Surrogate-model predictions

Task: estimate the ML-predicted r2SCAN+rVV10 result for a film of Hf(0001) on TaB(111) (CrB type) (remark: this method has passed no lab check, and failed one on pairs that react).
Answer: separation work 4.9 J/m²